Estimates from a network trained on simulations for real and hypothetical materials

With ML-DFT-r2SCAN, we obtain for orthorhombic Ba5Ga18Co12Pd20 in F222 an αV/3 at 300 K of 13.5 ×10⁻⁶ K⁻¹. With ML-r²SCAN+rVV10, we obtain for trigonal Ag2CoSn3Se8 in P-3 a modulus of elasticity in shear of 17.7 GPa. Calculations on Sr2LaAlO5 in C2 with ML-DFT-r2SCAN yield a CBM effective mass of 0.93 m₀. Calculations on tetragonal TlIn4Bi3 in I4/mcm with ML-r²SCAN+rVV10 yield a predicted band gap of 0.00 eV. With ML-r²SCAN+rVV10, we obtain for monoclinic Nb5Re15Sb8Te2Se6 in Pm a plasma frequency of 1.21 eV. With ML-HSE06 + spin-orbit coupling, we obtain for In0.3125Ga0.6875P/Al0.5Ga0.5As0.25P0.75 on GaAs(001) (remark: this method failed a lab check) a CBO (Al0.5Ga0.5As0.25P0.75 − In0.3125Ga0.6875P) of -0.24 eV. Calculations on Cd4OS3 in Pmm2 with ML-r²SCAN+rVV10 yield a bulk modulus of 68 GPa. With ML-r²SCANh, we obtain for CsScH2As2O8 in P-1 a low-frequency dielectric constant of 7.7. With ML-r²SCAN+D3, we obtain for amorphous Ge22Ga6S72 (remark: a learned potential made the glass) a formation energy per atom (ΔEf) of -0.25 eV atom⁻¹. Calculations on C2/m Pt3Si(110) on R-3 MgPSe3(0001) with ML-r²SCAN+rVV10 with HSE06 band edges (remark: this method failed a lab check) yield an electron barrier height of 1.35 eV. Calculations on a Pm-3m KMgH3 (110)/Pnnm CaBr2 (010) stack with ML-r²SCAN+rVV10 with HSE06 band edges yield a VBO (KMgH3 − CaBr2) of 0.93 eV. Calculations on the (010) surface of La4C3Te in Cmcm with ML-DFT-r2SCAN yield a WF of 3.16 eV.